At the ML-RPBE level, the (0001) facet of Cr7La8Ta7V7Y3 in P6_3/mmc shows an E_ads(N) from RPBE of -1.98 eV.
According to ML-BEEF-vdW, on RPBE's structures, the (101) facet of Al2Na2O10Si3 in C2 has a ΔE_ads of N* (DFT, BEEF-vdW) of 1.81 eV.
According to ML-RPBE, the (0001) surface of MnNi3S6 in P6322 has an E_ads(O) from RPBE of 1.46 eV.
At the ML-r2SCAN level, the (11-21) facet of titanium vanadium phosphide (TiVP) in P-62m shows a NH3 adsorption energy using the regularized-restored SCAN (r²SCAN) functional of -1.56 eV.